# Estimates from a network trained on simulations for materials that may not exist

melt-quenched amorphous Si20.7K13.8Na11.5O54
functional: ML-r2SCAN+rVV10
remark: a learned potential made the glass
gravimetric density: 2.4 g/cm^3